- HfZnP(101) slab [Pnma]: ML-RPBE energy of adsorption of OH (GGA-RPBE) -1.5 eV
- HfMnV3AgSe8(103) slab [P4/nmm]: ML-RPBE RPBE adsorption energy of O -0.2 eV
- CsFeF4(001) slab [P4/mmm]: an ML model of the study of adsorption in HSE06 (starting from r2SCAN's structures) HSE06 adsorption energy of CO 0.0 eV
- LaNbSn2(010) slab [Pmmm]: ML-DFT (r2SCAN) r2SCAN-calculated oxygen adsorption energy ΔE_O -1.6 eV
- ZnFe2(SO4)4(001) slab [P-1]: ML-RPBE energy of adsorption of CO (GGA-RPBE) -0.3 eV
- Li4SiAl4O12(010) slab [C2/m]: an ML model of the study of adsorption in HSE06 (starting from r2SCAN's structures) HSE06 adsorption energy of NH3 -1.6 eV
- ThW6Se8 [R-3], (11-20) surface: ML-RPBE RPBE adsorption energy of O -0.6 eV
- titanium silicon carbide(10-10) slab [P63/mmc]: an ML model of the study of adsorption in HSE06+D4 (starting from r2SCAN's structures) adsorption energy E_ads of OH calculated using HSE06 with the D4 dispersion correction -1.3 eV